Neural-network predictions.

ML-r2SCAN+rVV10 run on bilayer ZrOS (remark: this method failed a lab check) finished: interfacial work of separation = 0.34 J/m²
ML-r2SCAN with HSE06 band edges run on Li14 O14 Pb3 Rb2 (space group Immm), Nb incorporated on the Li sublattice (Nb(Li)) (remark: further charges may be stable) finished: acceptor ionization energy (-/0) = 3.2 eV
ML-HSE06 hybrid DFT run on Cu3 F12 Mn1 Rb4 (space group Im-3m) finished: predicted Eg = 0.5 eV
ML-r2SCAN meta-GGA run on Al3Hf on amorphous HfO2 with 2 O/nm² between them (remark: a learned potential made the glass) finished: work per unit area to separate the interface without relaxation = 2.7 J/m²